Provenance: each value below was estimated by a machine-learned model emulating the named method, and none was calculated or measured. Some random noise has been added.

We consider a layer of Co(0001) on a substrate of Al-terminated 211 MAX-type Ti₂AlC(0001) with a sheet density of 1.2e15 aluminum atoms per cm² sandwiched between them (remark: not checked against measurements), for which the ML-estimated r2SCAN meta-GGA work of separation (relaxed separated slabs minus the joined interface, per unit area, with the impurity on its preferred side) is 2.43 J m-2.
The segregation energy per dopant atom obtained with ML-estimated r2SCAN meta-GGA for the hafnium interstitial in the interfacial region of TiIr/Si(100) (remark: an idealized interface) is -3.2 eV.
If you need the interface segregation energy (lowest-energy interface site minus semiconductor bulk site) for the Na_i defect at the boundary between Si(100) and a film of ScGa₂ (remark: an idealized interface), ML-estimated r2SCAN meta-GGA gives -0.3 eV.
Note on the Na(110)/ZrO₂(101) (tetragonal zirconia type) boundary decorated with hydrogen impurities at 5.3e14 cm⁻² (remark: this method failed a lab check: a work of adhesion's change between two substrates): separation energy per unit area (after relaxation, impurity kept on the side that minimizes the energy) with ML-estimated r2SCAN+rVV10 is 0.87 J m-2.
The ML-estimated HSE06 hybrid DFT prediction for the pairing energy (neutral pair from neutral constituents, positive = bound) of an interstitial Fe atom neighboring substitutional W (Fe$_{i}$–W$_{Ge}$) in α-germanium is about 2.6 eV.
Modelling the hydrogen-cobalt pair (H_i–Co_Al) in 2H-aluminum nitride with ML-estimated HSE06 hybrid DFT, one finds that the complex binding energy (neutral defects, energy released on pairing) is 2.5 eV.
If you need the best-site segregation energy (interface minus semiconductor interior) for a single fluorine interstitial at the interface of Lu on Si(110) (remark: an idealized interface), ML-estimated r2SCAN meta-GGA gives -3.8 eV.
According to ML-estimated HSE06 hybrid DFT, the pair binding energy for neutral defects (energy cost of separating the pair) for a nearest-neighbor Naᵢ–S_{Te} pair in cubic zinc telluride equals 0.64 eV.
Entry for Al₃Sc(111) in contact with rhombohedral trifluoride-type AlF₃(011̄2) across an interface containing nitrogen at a coverage of 0.85 ML (remark: not checked against measurements): ML-estimated r2SCAN meta-GGA relaxed separation work (lower of the values for leaving the impurity on the film or on the substrate) = 0.9 J m-2.
The short answer is that the ML-estimated r2SCAN+rVV10 work of separation (relaxed separated slabs minus the joined interface, per unit area, with the impurity on its preferred side) for W(110) bonded to X2 oxyorthosilicate-type Y₂SiO₅(1̄11) with chromium at a coverage of 3/4 ML in between (remark: this method failed a lab check: a work of adhesion's change between two substrates) is 2.33 J m-2.
System: the Al_i defect at the LaPd₃/SiGe(100) interface (remark: an idealized interface); functional: ML-estimated r2SCAN meta-GGA; best-site segregation energy: about -3.7 eV.
ML-estimated HSE06 hybrid DFT complex binding energy (neutral pair from neutral constituents, positive if bound) for the (Ba_Al + W_i) complex in corundum (Al2O3): 6.6 eV.
For the work of separation for NiAl(110) on Ta-terminated CuAl2-type Ta₂B(001) with oxygen at a dose of 1.3e15 cm^-2 trapped beneath the film (remark: not checked against measurements), the ML-estimated r2SCAN meta-GGA value is 0.83 J m-2.
Result for substitutional gallium at the interface between Mo₃Ge and Si(111) (remark: an idealized interface), ML-estimated r2SCAN meta-GGA level, solute segregation energy (energy with the dopant at its preferred interface site less that with it in the semiconductor): -1.1 eV.
Turning to the Pt(001)/monoclinic tungsten trioxide-type WO₃(010) boundary decorated with a sheet density of 5.4e14 fluorine atoms per cm² (remark: not checked against measurements), the ML-estimated r2SCAN meta-GGA film-substrate work of separation (including relaxation, with the impurity remaining on the surface where it is more stable) amounts to 0.7 J m-2.
